Properties predicted by machine learning for materials that may not exist (not first-principles results).

Task: estimate the ML-HSE06 + SOC result for Al0.125Ga0.875As0.8125P0.1875/GaAs on Ge(110).
Answer: estimated first layer's gap 1.58 eV

Q: What does ML-HSE06 + SOC give for the GaP$_{0.3125}$Sb$_{0.6875}$/zinc selenide heterojunction, strained to ZnSe (001)?
A: The estimated first layer's gap is 0.83 eV.

Q: What does ML-HSE06 + SOC give for In0.1875Al0.125Ga0.6875N/Al0.3125Ga0.6875N on GaN(0001)?
A: The estimated first layer's gap is 2.71 eV.

Q: What does ML-HSE06 + SOC give for the indium arsenide/AlAs$_{0.625}$Sb$_{0.375}$ heterojunction, strained to In$_{0.6875}$Al$_{0.3125}$P (001)?
A: The estimated first layer's gap is 0.332 eV.

Q: What does ML-HSE06 + SOC give for the In$_{0.0625}$Al$_{0.3125}$Ga$_{0.625}$Sb/In$_{0.1875}$Al$_{0.8125}$As$_{0.75}$Sb$_{0.25}$ heterojunction, strained to GaP$_{0.0625}$Sb$_{0.9375}$ (001)?
A: The estimated first layer's gap is 0.96 eV.

Task: estimate the ML-HSE06 + SOC result for the In$_{0.125}$Ga$_{0.875}$As$_{0.125}$Sb$_{0.875}$/In$_{0.25}$Al$_{0.75}$As$_{0.75}$Sb$_{0.25}$ heterojunction, strained to GaSb (001).
Answer: estimated first layer's gap 0.382 eV

Task: estimate the ML-HSE06 + SOC result for Al0.875Ga0.125As0.8125P0.1875/Al0.375Ga0.625As on GaAs(001).
Answer: estimated first layer's gap 1.96 eV

Q: What does ML-HSE06 + SOC give for the gallium antimonide/Al$_{0.1875}$Ga$_{0.8125}$As heterojunction, strained to In$_{0.125}$Ga$_{0.875}$As (001)?
A: The estimated first layer's gap is 0.495 eV.

Q: What does ML-HSE06 + SOC give for the In$_{0.9375}$Ga$_{0.0625}$P/Hg$_{0.375}$Zn$_{0.625}$S$_{0.5}$Te$_{0.5}$ heterojunction, strained to InP (001)?
A: The estimated first layer's gap is 1.38 eV.

Task: estimate the ML-HSE06 + SOC result for the In$_{0.8125}$Ga$_{0.1875}$As$_{0.5625}$P$_{0.4375}$/GaAs$_{0.9375}$Sb$_{0.0625}$ heterojunction, strained to In$_{0.25}$Al$_{0.75}$As (001).
Answer: estimated first layer's gap 0.89 eV

Q: What does ML-HSE06 + SOC give for the In$_{0.875}$Ga$_{0.125}$As/GaP$_{0.0625}$Sb$_{0.9375}$ heterojunction, strained to Al$_{0.9375}$Ga$_{0.0625}$Sb (001)?
A: The estimated first layer's gap is 0.181 eV.

Task: estimate the ML-HSE06 + SOC result for AlAs/InAs0.1875P0.8125 on AlAs0.375Sb0.625(001).
Answer: estimated first layer's gap 1.44 eV